Machine-learning estimates for known or invented materials:

- calcium palladium aluminum germanide (CaPdAl2Ge) (Imm2): ML-r2SCAN imaginary dielectric function ε_2 (interband only) at 1 eV 15.8
- CaMnP3IrRu (P-3m1): ML-r2SCAN elastic constant C11 250 GPa
- calcium nickel lead oxide (CaNiPbO4) (Imma): ML-r2SCAN ρ_calc 6.48 g/cm3
- Hf-Au-Ga compound Hf6AuGa (Pm-3): ML-r2SCAN Poisson's ratio σ 0.267
- Sb2CdTi2S7 (C2/m): ML-PBEsol net magnetic moment μ 0.001 μ_B/atom
- PdSiTeS2 (C2/m), at T = 300 K: ML-r2SCAN+rVV10 κ_lat 9.1 W/m·K
- Mg-Ni-Ga compound Mg2Ni3Ga2 (R-3m): ML-r2SCAN solar absorptivity of the opaque material 37.2 %
- In0.125Al0.1875Ga0.6875As/In0.4375Al0.3125Ga0.25As on In0.0625Ga0.9375As(001): ML-HSE06+SOC estimated bandgap of In0.125Al0.1875Ga0.6875As 1.36 eV
- Lu2Mo3O12 (lutetium molybdate) (C2/c): ML-r2SCAN minimal lattice thermal conductivity (k_min) 0.98 W/m·K
- Ca-Zn-Al compound Ca2Zn3Al (Cm): ML-r2SCAN wavelength of the dip in R(λ) 570 nm
- amorphous As61Fe19Ge20 oxide: ML-r2SCAN+rVV10 (remark: a learned potential made the glass) average cation CN 4.36
- amorphous indium gallium magnesium tungsten oxide (In0.51Ga0.24Mg0.2W0.05O1.475): ML-r2SCAN with HSE06's shift (remark: a learned potential made the glass; this method failed a lab check) index of refraction at 633 nm 2.005
- Ca-La-Co compound CaLa2Co (C2): ML-r2SCAN CIELAB lightness L* 79.7
- TeCBr4 (I4): ML-r2SCAN+SOC spin splitting Δ_CB 31.0 meV
- ordered In0.125Ga0.875Ag3 (P-42_1m): ML-r2SCAN ρ_calc 9.7 g/cm3
- Cu6GeZrS8 (P63mc): ML-r2SCAN hole density-of-states effective mass 3.15 m_0